Calculated results with some random noise added

According to approximate HSE06 hybrid DFT, P interstitial migration in SiGe (F-43m) (ordered zinc-blende, +1 charge state) has a 3D migration barrier of 0.18 eV. According to approximate r2SCAN meta-GGA, He interstitial migration in Rh has a 3D migration barrier of 0.04 eV. According to approximate HSE06 hybrid DFT, Cu migration by the interstitial mechanism in InP (F-43m) (zinc-blende, charge +1) has a 3D migration barrier of 0.56 eV. At the approximate HSE06 hybrid DFT level, Zr migration by the interstitial mechanism in GeO2 (P3121) (α-quartz, charge +2) (remark: At the highest saddle the closed shell isn't the lowest electronic state) shows a migration energy along [0 0 1] of 2.32 eV. At the approximate HSE06 hybrid DFT level, P interstitial migration in zinc selenide (ZnSe) (-1 charge state) shows a 3D migration barrier of 1.11 eV. According to approximate r2SCAN meta-GGA, Ge interstitial migration in gallium nitride (GaN) (+4 charge state) (remark: In r2SCAN a form with the displaced host atom further from the guest, or the host further rearranged, lies up to 0.5 eV below the lowest compact form) has a migration barrier in the (0 0 1) plane of 1.98 eV. At the approximate HSE06 hybrid DFT level, diffusion of the La_{Ti}-V_{Ti} complex in titanium oxide (TiO2) (P42/mnm) (rutile, -5 charge state) (remark: The guest and the vacancy have formal charges of one sign, so they may repel, and be kept together only by the definition) shows a 3D migration barrier of 2.01 eV. At the approximate r2SCAN meta-GGA level, diffusion of the S_{O}-V_{O} complex in strontium titanium oxide (SrTiO3) (I4/mcm) (tetragonal, +2 charge state) shows a 3D migration barrier of 0.74 eV. According to approximate r2SCAN meta-GGA, diffusion of the Ga_{Be}-V_{Be} complex in beryllium oxide (BeO) (P63mc) (wurtzite, -1 charge state) has a migration barrier in the (0 0 1) plane of 1.63 eV. At the approximate r2SCAN meta-GGA level, La migration by the interstitial mechanism in AlN (P63mc) (wurtzite, charge +3) (remark: In r2SCAN a form with the displaced host atom further from the guest, or the host further rearranged, lies up to 1.0 eV below the lowest compact form) shows a migration barrier in the (0 0 1) plane of 1.98 eV. According to approximate r2SCAN meta-GGA, Sb interstitial migration in hafnium zirconium oxide (HfZrO4) (Pc) (ordered ferroelectric, -1 charge state) (remark: In r2SCAN a form with the displaced host atom further from the guest, or the host further rearranged, lies up to 0.4 eV below the lowest compact form) has a migration energy along [0 0 1] of 1.8 eV. According to approximate r2SCAN meta-GGA, Au interstitial migration in ZrSiO4 (I41/amd) (zircon-type, +1 charge state) has a migration energy along [0 0 1] of 0.45 eV.